| compound | symmetry | theory | remark | result |
|---|---|---|---|---|
| I41/amd HfSiO4(101) on Pm-3m SrTiO3(110) | - | ML-r2SCAN+rVV10 | this method failed a lab check | work of separation W_sep 1.53 J m-2 |
| cubic HgS12Sn2Zn9 | P-43m | ML-DD-r2SCANH with spin-orbit coupling | - | predicted bandgap energy 1.62 eV |
| Mn2AlLa3S8 | C2/c | ML-DFT (r2SCAN) | - | valence-band hole effective mass 2.92 m_0 |
| gallium nitride (10-10) covered by LaCu2 | - | ML-DFT (r2SCAN) | - | interface energy 0.14 J m-2 |